Properties predicted by machine learning for possibly hypothetical materials:

β-Al1.25Ga0.75O3/β-Al0.75Ga1.25O3 heterostructure, coherently strained to (−201)-oriented β-Al0.5Ga1.5O3 by an ML model of a dielectric-dependent hybrid with spin–orbit coupling (remark: this method failed a lab check) → valence-band edge of β-Al1.25Ga0.75O3 above that of β-Al0.75Ga1.25O3 -0.16 eV
PO2 (space group P-1, #2) by ML-r2SCAN+rVV10 → effective hole mass 2.03 m₀